Surrogate-model predictions

Calculations on Pm-3m K3AuO(100) on I41/a CaMoO4(001) with ML-r²SCAN+rVV10 yield a work of separation of 0.42 J/m².

Calculations on Mg(0001) on WO2(100) (tugarinovite structure) with ML-r²SCAN+rVV10 (remark: this method has passed no lab check, and failed one on pairs that react) yield a work of separation of 1.53 J/m².

With ML-r²SCAN+rVV10, we obtain for a Zn (0001)/Si-terminated Ti<sub>3</sub>SiC<sub>2</sub> (0001) stack (remark: this method has passed no lab check, and failed one on pairs that react) a work of separation of 1.71 J/m².

Calculations on I4/mmm Sr<sub>4</sub>As<sub>2</sub>O (101) covered by P6<sub>3</sub>/mmc TaS<sub>2</sub> (0001) with ML-r²SCAN+rVV10 (remark: this method failed a lab check: work of separation) yield a work of separation of 1.09 J/m².

Calculations on Fd-3m Ti<sub>2</sub>C (110) covered by Pm-3m Ti<sub>3</sub>AlN (110) with ML-r²SCAN+rVV10 yield a work of separation of 4.49 J/m².

With ML-r²SCAN+rVV10, we obtain for R3m BaTiO<sub>3</sub> (11-20) covered by Fm-3m Mg<sub>2</sub>Si (110) a work of separation of 1.38 J/m².

Calculations on P6<sub>3</sub>/mmc Hf (0001) covered by Pm-3n V<sub>3</sub>Ge (111) with ML-r²SCAN+rVV10 yield a work of separation of 4.16 J/m².

With ML-r²SCAN+rVV10, we obtain for I4/mmm Sr<sub>4</sub>P<sub>2</sub>O (101) covered by R-3m Sb<sub>2</sub>Te<sub>3</sub> (0001) a work of separation of 0.63 J/m².

Calculations on P63/mmc PtSb(10-10) on I-42d ZnSiAs2(110) with ML-r²SCAN+rVV10 (remark: this method failed a lab check: work of separation) yield a work of separation of 1.31 J/m².

Calculations on P6/mmm SrPd5(0001) on Im-3m W(100) with ML-r²SCAN+rVV10 yield a work of separation of 4.99 J/m².

With ML-r²SCAN+rVV10, we obtain for Fd-3m Ge (110) covered by Pm-3m TmAu (110) (remark: this method failed a lab check: work of separation) a work of separation of 2.28 J/m².

Calculations on Pa-3 PdAs<sub>2</sub> (111) covered by P6/mmm LaGa<sub>2</sub> (0001) with ML-r²SCAN+rVV10 yield a work of separation of 3.28 J/m².

With ML-r²SCAN+rVV10, we obtain for Pmmn CuTe (001) covered by I4/mcm Ta<sub>2</sub>Si (211) a work of separation of 1.52 J/m².

With ML-r²SCAN+rVV10, we obtain for C2/m Pt<sub>3</sub>Si (10-1) covered by Fd-3m ZrMo<sub>2</sub> (110) a work of separation of 5.35 J/m².

With ML-r²SCAN+rVV10, we obtain for Pmn2<sub>1</sub> WTe<sub>2</sub> (001) covered by P6<sub>3</sub>/mcm Y<sub>5</sub>Si<sub>3</sub> (10-10) a work of separation of 1.49 J/m².

With ML-r²SCAN+rVV10, we obtain for Fd-3m ZrW<sub>2</sub> (100) covered by Fm-3m Ag (100) a work of separation of 3.02 J/m².

Calculations on R-3m RbDyS<sub>2</sub> (0001) covered by Fm-3m Co<sub>2</sub>FeAl (111) with ML-r²SCAN+rVV10 (remark: this method failed a lab check: work of separation) yield a work of separation of 0.37 J/m².

Calculations on R-3m NaScO<sub>2</sub> (0001) covered by P-62m Pd<sub>2</sub>Si (11-21) with ML-r²SCAN+rVV10 (remark: this method failed a lab check: work of separation) yield a work of separation of 0.77 J/m².

With ML-r²SCAN+rVV10, we obtain for Fd-3m C (111) covered by F-43m InSb (111)A a work of separation of 2.99 J/m².

Calculations on F-43m NdPdBi (100) covered by Fm-3m LaSe (100) with ML-r²SCAN+rVV10 (remark: this method failed a lab check: work of separation) yield a work of separation of 1.17 J/m².

With ML-r²SCAN+rVV10, we obtain for P4/mmm Ba<sub>2</sub>Nb<sub>5</sub>O<sub>9</sub> (001) covered by Fm-3m TbTe (100) a work of separation of 1.65 J/m².

Calculations on P63/mmc Nb2AlC(0001) on Im-3m Ta(110) with ML-r²SCAN+rVV10 yield a work of separation of 5.4 J/m².

Calculations on Pm-3m TiRe (110) covered by Fm-3m LaSe (100) with ML-r²SCAN+rVV10 yield a work of separation of 2.33 J/m².

Calculations on C222<sub>1</sub> Y<sub>3</sub>TaO<sub>7</sub> (100) covered by P4/nmm ZrSiS (001) with ML-r²SCAN+rVV10 (remark: this method failed a lab check: work of separation) yield a work of separation of 0.6 J/m².